Machine-learning estimates, not calculations

With ML-estimated HSE06, we obtain for In on Mo's site next to interstitial S in 2H-MoS2 (P63/mmc) an Eb (isolated defects minus complex) for (In_Mo-S_i) (q = 0) from In_Mo (q = -1) + S_i (q = +1) of 1.69 eV.
Calculations on a Sn–Co defect pair (Sn_La–Co_i) in rhombohedral perovskite lanthanum aluminium oxide with ML-HSE06 yield an Eb (isolated defects minus complex) for (Sn_La-Co_i) (q = +2) from Sn_La (q = +1) + Co_i (q = +1) of 0.48 eV.
Calculations on a Cu–N defect pair (Cu_i–N_i) in monoclinic hafnium(IV) oxide with surrogate HSE06 (remark: shallow levels aren't counted) yield a (0/1+) defect level above the top of the valence band of 2.53 eV.
With estimated HSE06, we obtain for a N–Ni defect pair (N_O–Ni_i) in A-type lanthanum sesquioxide (remark: shallow levels aren't counted) a (4+/5+) defect level above the top of the valence band of 1.39 eV.
With ML-predicted HSE06, we obtain for a C–Na defect pair (C_O–Na_i) in rutile germanium(IV) oxide (P4_2/mnm) an Eb (isolated defects minus complex) for (C_O-Na_i) (q = 0) from C_O (q = -1) + Na_i (q = +1) of 0.64 eV.
With ML-estimated HSE06, we obtain for Ru diffusing interstitially in corundum aluminum(III) oxide (triply positive) a migration barrier of 4.09 eV.
With surrogate HSE06, we obtain for a Zn–C defect pair (Zn_Ga–C_i) in β-gallium sesquioxide (C2/m) (remark: shallow levels aren't counted) a (1+/3+) defect level above the top of the valence band of 0.44 eV.
With surrogate HSE06, we obtain for a La–Si defect pair (La_In–Si_In) in cubic diindium trioxide (remark: shallow levels aren't counted) a (1+/2+) defect level above the top of the valence band of 0.44 eV.
With ML-estimated HSE06, we obtain for a C–In defect pair (C_As–In_Ga) in gallium monoarsenide an Eb (isolated defects minus complex) for EF at the CBM of 0.07 eV.
With surrogate r²SCAN, we obtain for O diffusing interstitially in 3C-carborundum (doubly positive) a migration barrier of 3.59 eV.
With ML-estimated HSE06, we obtain for a defect pair of Zn incorporated on the Ga sublattice and vanadium in an interstitial position in gallium monophosphide (remark: shallow levels aren't counted) a (1-/0) defect level above the top of the valence band of 2.12 eV.
Calculations on a P–Na defect pair (P_Si–Na_i) in beta-trisilicon tetranitride with ML-predicted HSE06 yield an Eb (isolated defects minus complex) for neutral pair from neutral constituents of 3.48 eV.
Calculations on interstitial Cu next to interstitial O in diamond cubic Si (Fd-3m) with estimated HSE06 (remark: shallow levels aren't counted) yield a (0/1+) defect level above the top of the valence band of 1.07 eV.
With ML-predicted HSE06, we obtain for a Be–Sc defect pair (Be_Hf–Sc_Zr) in hafnium zirconate (Pc) (an ordered alloy) (remark: shallow levels aren't counted) a (0/1+) defect level above the top of the valence band of 0.87 eV.
With ML-predicted HSE06, we obtain for a La–Al defect pair (La_Al–Al_i) in aluminium arsenide an Eb (isolated defects minus complex) for neutral pair from neutral constituents of 0.27 eV.
Calculations on an Ag–Ni defect pair (Ag_W–Ni_i) in tungstenite (tungsten(IV) sulfide) (P6_3/mmc) with estimated HSE06 (remark: shallow levels aren't counted) yield a (1-/0) defect level below the bottom of the conduction band of 1.01 eV.
With estimated HSE06, we obtain for an Al–P defect pair (Al_Cd–P_Te) in cadmium(II) telluride an Eb (isolated defects minus complex) for EF at the VBM of 0.3 eV.
With estimated HSE06, we obtain for Hf on Zn's site next to Mg on Zn's site in InGaZnO4 (P2/m) (an ordered alloy) an Eb (isolated defects minus complex) for (Hf_Zn-Mg_Zn) (q = +2) from Hf_Zn (q = +2) + Mg_Zn (q = 0) of 0.08 eV.
Calculations on an Y–Li defect pair (Y_Ca–Li_i) in fluorite calcium difluoride with ML-predicted HSE06 yield an Eb (isolated defects minus complex) for neutral pair from neutral constituents of 1.45 eV.
Calculations on an Al–Ga defect pair (Al_Zr–Ga_O) in m-zirconium(IV) oxide with surrogate HSE06 yield an Eb (isolated defects minus complex) for EF at the CBM of 0.48 eV.
Calculations on a Be–Cl defect pair (Be_i–Cl_i) in diamond (carbon) with ML-estimated HSE06 (remark: shallow levels aren't counted) yield a (1+/2+) defect level above the top of the valence band of 0.78 eV.
With ML-predicted HSE06, we obtain for Cl on O's site next to F on O's site in Cu2O (Pn-3m) (remark: shallow levels aren't counted) a (2-/0) defect level above the top of the valence band of 1.66 eV.
With ML-predicted r²SCAN, we obtain for H diffusing interstitially in zinc-blende boron monoarsenide (singly positive) a migration barrier of 0.64 eV.
With surrogate HSE06, we obtain for a P–Si defect pair (P_Zn–Si_O) in zinc monoxide an Eb (isolated defects minus complex) for (P_Zn-Si_O) (q = +1) from P_Zn (q = +1) + Si_O (q = 0) of 1.43 eV.